Estimated by a model fitted to DFT

monoclinic ZrO$_2$, Al–W complex (Al$_{\mathrm{Zr}}$–W$_{\mathrm{Zr}}$) by ML-HSE06 hybrid DFT (remark: shallow levels aren't counted) → transition level above valence band (+1/0) 3.26 eV
β-Si$_3$N$_4$ [No. 176], Ba–P complex (Ba$_{\mathrm{Si}}$–P$_{\mathrm{N}}$) by estimated HSE06 hybrid DFT (remark: shallow levels aren't counted) → transition level above valence band (0/-1) 3.08 eV